Q: What does ML-r2SCAN on a learned potential's paths give for La migration by the vacancy mechanism in LaAsP3 in P21/c (charge: 3, path: the easiest)?
A: The activation barrier for hopping is 1.66 eV.

Task: estimate the ML-r2SCAN on a learned potential's paths result for vacancy-mediated iridium self-diffusion in Al8Ir2Ge in C2/m (path: the easiest).
Answer: activation barrier for hopping 2.92 eV

Task: estimate the ML-HSE06 on a learned potential's paths result for vacancy-mediated copper self-diffusion in CuZnAsPF14 in P3 (ion charge: 2, path: the easiest).
Answer: activation barrier for hopping 1.43 eV

Q: What does ML-HSE06 on a learned potential's paths give for vacancy-mediated barium self-diffusion in Bi2CdCa4BaO11 in Cc (ion charge: 2, path: the easiest)?
A: The activation barrier for hopping is 1.88 eV.